Surrogate-model predictions

We ran surrogate r2SCAN+rVV10 on cubic Ir(111)/orthorhombic Ag₂SO₄(111) (remark: this method failed a lab check: work of separation) and found that its separation work is 1.38 J/m².
We ran surrogate r2SCAN+rVV10 on tetragonal MgF₂(100)/β-BeO₂H₂(001) and found that its separation work is 1.06 J/m².
When marcasite-type NiSb₂(010)/TiSi₂(021) (Cmcm) is calculated with surrogate r2SCAN+rVV10, the separation work is 1.57 J/m².
We ran surrogate r2SCAN+rVV10 on cubic Cu₃Au(100)/tetragonal CuMnAs(100) and found that its separation work is 2.64 J/m².
When tetragonal MoSi₂(101)/cubic GeTe(100) is calculated with surrogate r2SCAN+rVV10 (remark: this method failed a lab check: work of separation), the separation work is 1.5 J/m².
We ran surrogate r2SCAN+rVV10 on R-3m PtTe(0001) on P-3m1 Mg3Sb2(0001) (remark: this method failed a lab check: work of separation) and found that its separation work is 0.69 J/m².
We ran surrogate r2SCAN+rVV10 on hexagonal Ta₄AlC₃(0001)/hexagonal Tm(0001) and found that its separation work is 3.65 J/m².
We ran surrogate r2SCAN+rVV10 on Pnma CoB(110) on Pnma SrCO3(001) (remark: this method failed a lab check: work of separation) and found that its separation work is 1.15 J/m².
We ran surrogate r2SCAN+rVV10 on Pnma SrNbO3(010) on Fm-3m ScS(100) and found that its separation work is 1.71 J/m².
We ran surrogate r2SCAN+rVV10 on antifluorite Rh₂P(111)/rhombohedral RbSmSe₂(10-14) (remark: this method failed a lab check: work of separation) and found that its separation work is 0.97 J/m².
We ran surrogate r2SCAN+rVV10 on cubic VH₂(111)/cubic Cu₃Au(111) and found that its separation work is 2.25 J/m².
When rhombohedral BaNiF₆(10-10)/monoclinic HfO₂(10-1) is calculated with surrogate r2SCAN+rVV10, the separation work is 1.01 J/m².
We ran surrogate r2SCAN+rVV10 on zinc-blende BeTe(110)/monoclinic HgCdO₂(100) and found that its separation work is 0.94 J/m².
When cubic LaRu₂(111)/C15 PrMg₂(111) is calculated with surrogate r2SCAN+rVV10, the separation work is 2.47 J/m².
We ran surrogate r2SCAN+rVV10 on L10 MnPt(101)/fcc Pd(111) and found that its separation work is 4.19 J/m².
We ran surrogate r2SCAN+rVV10 on cubic Ca(110)/fcc Pd(110) and found that its separation work is 3.74 J/m².
When the Li(110)–B-terminated aluminium diboride-type MgB₂(0001) interface is calculated with surrogate r2SCAN+rVV10 (remark: this method has passed no lab check, and failed one on pairs that react), the ideal work of separation (W_sep) is 4.25 J/m².
We ran surrogate r2SCAN+rVV10 on cubic Ca(110)/cubic TiC(100) and found that its separation work is 1.42 J/m².
We ran surrogate r2SCAN+rVV10 on P21/c MoO2(10-1) on P63/mmc Mo2GaC(0001) and found that its separation work is 3.36 J/m².
When orthorhombic SrCaGe(001)/trigonal GeO₂(10-10) is calculated with surrogate r2SCAN+rVV10, the separation work is 2.79 J/m².
When cubic CsCl(110)/ilmenite-type CaSnO₃(01-12) is calculated with surrogate r2SCAN+rVV10, the separation work is 0.61 J/m².
When hexagonal LaCu₂(0001)/cubic NbN(100) is calculated with surrogate r2SCAN+rVV10, the separation work is 2.03 J/m².
When pyrite-type CuS₂(110)/hexagonal WS₂(0001) is calculated with surrogate r2SCAN+rVV10 (remark: this method failed a lab check: work of separation), the separation work is 0.25 J/m².
When fluorite-type NiSi₂(110)/hexagonal ZnO(11-20) is calculated with surrogate r2SCAN+rVV10 (remark: this method failed a lab check: work of separation), the separation work is 1.37 J/m².
When the Hf(0001)–FeB-type ZrSi(210) interface is calculated with surrogate r2SCAN+rVV10 (remark: this method has passed no lab check, and failed one on pairs that react), the ideal work of separation (W_sep) is 3.7 J/m².
When Fm-3m Ir2P(110) on Fd-3m PrPt2(110) is calculated with surrogate r2SCAN+rVV10, the separation work is 3.57 J/m².
When I4/mmm SnF4(001) on Pm-3m RbMnF3(100) is calculated with surrogate r2SCAN+rVV10, the separation work is 0.38 J/m².
We ran surrogate r2SCAN+rVV10 on bcc Li(110)/tetragonal Zr₂Si(001) and found that its separation work is 1.89 J/m².
When hexagonal CuAlO₂(10-10)/tetragonal LaCuOS(001) is calculated with surrogate r2SCAN+rVV10, the separation work is 0.74 J/m².
When fcc Co(100)/cubic YN(100) is calculated with surrogate r2SCAN+rVV10 (remark: this method failed a lab check: work of separation), the separation work is 1.43 J/m².
We ran surrogate r2SCAN+rVV10 on monoclinic ZrTe₃(10-1)/tetragonal Ti₂N(111) and found that its separation work is 2.48 J/m².
We ran surrogate r2SCAN+rVV10 on cubic La(100)/tetragonal YB₄(001) and found that its separation work is 5.07 J/m².